In place of calculations or measurements, all entries below give a machine-learned model's estimate of what the named method would yield. Some random noise has been added.

The relaxed interfacial work of separation that ML-r2SCAN assigns to Tl(0001) on TaSi2(10-11) (C40 structure) with 1.43 ML of Cr where the two meet (remark: not checked against measurements) is 1.5 J/m2.
Method: ML-r2SCAN+rVV10; property: relaxed work of separation; structure: the Os(0001)/CrB-type VB(111) junction incorporating a sheet density of 4.8e14 Mg atoms per cm² (remark: this method has passed no lab check, and failed one on pairs that react); value: about 2.6 J/m2.
ML-r2SCAN | interstitial Al at the junction of Mo (bcc) and Si(111) (remark: an idealized interface) | interface segregation energy (lowest-energy interface site minus semiconductor bulk site) | about -2.8 eV
The ML-r2SCAN data give the relaxed work of adhesion for the interface between Au(111) and FeSi-type CoSi(110) containing 3/4 ML of Cr (remark: not checked against measurements) as 2.5 J/m².
Next is the nearest-neighbour configuration of a single Cr atom replacing Zr and H occupying one O site in Hf0.5Zr0.5O2 in hafnia's polar orthorhombic form, with Hf and Zr in alternate (001) planes (remark: all defects neutral), where ML-HSE06 puts the defect-pair binding energy at 0.2 eV.
Density functional theory with ML-HSE06 puts the incremental interstitial binding energy for the Ru interstitial held at a single Zn4V defect in Ge (Fd-3m) (remark: all defects neutral) at 2.2 eV.
The relaxed film-substrate work of separation obtained with ML-r2SCAN for the interface between Mg(0001) and Ti-ended Ti2AlN(0001) (211 MAX structure) containing B at a coverage of 0.17 ML (remark: not checked against measurements) is 2.8 J/m2.
System: the interface between W(110) and Ta-ended TaN(10-12) (tungsten carbide structure) containing 4.7e14 atoms/cm² of S (remark: not checked against measurements); functional: ML-r2SCAN; separation energy per unit area (after relaxation, impurity kept on the side that minimizes the energy): 3.3 J/m2.
The ML-r2SCAN interfacial segregation energy (energy at the preferred interface site, taking the semiconductor interior as zero) for one vanadium atom in an interstitial position at the interface of Nb on Si(110) (remark: an idealized interface) is -2.4 eV.
With ML-r2SCAN+rVV10, the work of separation for W(110) on B-ended Mo2B(001) (CuAl2 structure) with S impurities at 1.3e15 cm⁻² between them (remark: this method has passed no lab check, and failed one on pairs that react) is 2.12 J/m².
Going by ML-r2SCAN, the bulk-to-interface transfer energy (dopant energy at the best interface site minus that in the semiconductor) for P substituting for Si at the interface that Si(110) forms with Yb (fcc) (remark: an idealized interface) should be about -1.3 eV.
Applied to Se occupying one O site with an extra Zn atom between lattice sites as its nearest neighbour in Y2O3 (remark: all defects neutral), ML-HSE06 gives the binding energy as about 0.5 eV.
Within ML-r2SCAN, the segregation energy per dopant atom for Ru at an interstitial site at the interface of EuSi2 on Ge(110) (remark: an idealized interface) comes to about -3.76 eV.
